A fitted model's guesses for possibly hypothetical materials (not calculations):

Q: What does ML-r2SCAN with HSE06 band edges give for lanthanum substituting for calcium in CaSiO$_{3}$ (calcium metasilicate) (P2$_{1}$/c, no. 14) (Δμ at the growth limit of lowest defect ΔH$_{f}$) (remark: further charges may be stable)?
A: The E$_{form}$ (E$_{F}$ at midgap) is -0.85 eV.

Q: What does ML-r2SCAN give for Ca3La3Sb2O12 (P1)?
A: The predicted band gap E$_{g}$ is 1.40 eV.